Properties predicted by machine learning for possibly hypothetical materials (not simulated directly)

Task: estimate the ML-r²SCAN result for Y6RhSn2 [P-62m].
Answer: rms Fermi velocity 2.86 ×10⁵ m/s

Task: estimate the ML-r2SCAN+rVV10 result for InRhBa2 [R3m, no. 160].
Answer: rms Fermi velocity 3.62 ×10⁵ m/s

Q: What does ML-r²SCAN give for Ga3RuTm [Pm-3m, no. 221]?
A: The rms Fermi velocity is 5.11 ×10⁵ m/s.

Q: What does ML-r²SCAN give for In3PtBa3 [R-3, no. 148]?
A: The rms Fermi velocity is 2.99 ×10⁵ m/s.

Task: estimate the ML-r²SCAN result for PdRhGaCa [F-43m, no. 216].
Answer: rms Fermi velocity 5.54 ×10⁵ m/s

Task: estimate the ML-r²SCAN result for Au7V3TiY5 [Cm, no. 8].
Answer: rms Fermi velocity 2.26 ×10⁵ m/s

Task: estimate the ML-r²SCAN result for AuWAl8YCa [Cmcm, no. 63].
Answer: rms Fermi velocity 4.82 ×10⁵ m/s

Task: estimate the ML-r²SCAN result for MgZn2-type Os2Tm.
Answer: rms Fermi velocity 3.35 ×10⁵ m/s

Q: What does ML-r²SCAN give for Zn5Ag2Ru [I4/mmm, no. 139]?
A: The rms Fermi velocity is 6.72 ×10⁵ m/s.

Task: estimate the ML-r²SCAN result for Ca8PdCu2 [C2/m].
Answer: rms Fermi velocity 3.66 ×10⁵ m/s

Task: estimate the ML-r²SCAN result for GaZrU [P-62m, no. 189].
Answer: rms Fermi velocity 1.93 ×10⁵ m/s

Q: What does ML-r²SCAN give for Sc3NAl3Sn2 [P-62m, no. 189]?
A: The rms Fermi velocity is 4.08 ×10⁵ m/s.